Rough figures, taken from calculations and perturbed at random

| Crystal | Symmetry | System | Functional | Binding energy (attraction positive) for La_Hf(-1) + W_Hf(+1) → La_Hf–W_Hf(0) [eV] |
|---|---|---|---|---|
| HfZrO4 | Pc | La at a site normally held by Hf with W on the Hf sublattice as its nearest neighbour, an ordered alloy | approximate HSE06 | 0.52 |